{"compound": "amorphous MgO-WO3-SiO2 (molar ratio 76:16:8)", "method": "ML-DFT-r2SCAN", "remark": "a learned potential made the glass", "DC dielectric constant": 10.8}
{"compound": "amorphous Ga–P–O (26.4 at.% Ga, 9.7 at.% P and 63.9 at.% O)", "method": "ML-DFT-r2SCAN", "remark": "a learned potential made the glass", "DC dielectric constant": 8.2}